Surrogate-model predictions

Calculations on interstitial Co paired with substitutional Zr on the Hf site at nearest-neighbour distance in monoclinic HfO2 (P21/c) with ML-HSE06 yield a reaction energy gain for Zr_Hf(0) + Co_i(+3) → Zr_Hf–Co_i(+3) of 0.07 eV.

Calculations on a complex of substitutional Lu on the Al sublattice and an extra, interstitial O atom in α-Al2O3 with surrogate HSE06 yield an equilibrium binding energy at mid-gap of 0.64 eV.